Surrogate-model predictions

surrogate HSE06 hybrid DFT predicts that migration of the S interstitial in garnet Y3Al5O12 (q=0) has a migration barrier of 0.92 eV.
ML-predicted r2SCAN meta-GGA gives migration of the Co interstitial in zinc-blende AlAs (q=+1) a migration barrier of 0.58 eV.
surrogate r2SCAN meta-GGA predicts that migration of the Si interstitial in fluorite-type CaF2 (q=+4) has a migration barrier of 2.4 eV.
estimated r2SCAN meta-GGA gives Ba migration by the vacancy mechanism in HfO2 [Pca21] (polar orthorhombic, on Hf's site, paired with a vacancy of Hf, charge -6) a migration barrier of 3.01 eV.
surrogate r2SCAN meta-GGA gives migration of the W interstitial in θ-Al2O3 (q=+6) a migration barrier of 2.6 eV.
ML-estimated HSE06 hybrid DFT gives Va_Zn-mediated C_Zn diffusion in wurtzite ZnO (q=0) a migration barrier of 2.68 eV.
surrogate r2SCAN meta-GGA gives Ni migration by the interstitial mechanism in HfSiO4 [I41/amd] (zircon-type, charge +1) a migration barrier of 0.42 eV.
ML-estimated HSE06 hybrid DFT predicts that Va_O-mediated C_O diffusion in α-quartz GeO2 (q=+2) has a migration barrier of 2.9 eV.
ML-predicted r2SCAN meta-GGA gives S migration by the interstitial mechanism in YOF [R-3m] (rhombohedral, charge 0) a migration barrier of 1.38 eV.
surrogate r2SCAN meta-GGA gives migration of the Te interstitial in ordered ferroelectric Hf0.5Zr0.5O2 (q=+6) a migration barrier of 2.71 eV.
ML-r2SCAN meta-GGA predicts that migration of the W interstitial in bulk 2H-MoS2 (q=+2) has a migration barrier of 1.33 eV.
ML-estimated r2SCAN meta-GGA gives Ni migration by the vacancy mechanism in GaAs [F-43m] (zinc-blende, on Ga's site, paired with a vacancy of Ga, charge -2) a migration barrier of 2.06 eV.